Estimates, from a fitted model

For each compound: ML-estimated band gap [eV]; ML-estimated formation enthalpy [eV atom⁻¹]; ML-estimated highest optical mode frequency [THz]
As4 Cd1 Pb2 S9 is 1.87 -0.32 12
Ce$_{0.9}$Sm$_{0.1}$O$_{1.9}$ is 3.18 -3.81 16
Li$_2$IrSe$_{0.05}$O$_{2.95}$ (C2/m, no. 12) is 0.39 -1.58 20
Pr2Fe5H2CO11 is 2.31 -2.01 56
Al1 Bi2 Br1 I4 Te2 (C2/c, no. 15) is 0.98 -0.54 9.5
Rh$_{0.6}$Ga$_{1.4}$O$_3$ is 2.79 -1.84 22
Lu$_{0.37}$Pr$_{0.63}$VO$_4$ is 3.39 -3.13 27
Ag5AsS1.6Se2.4 is 1.13 -0.15 9.3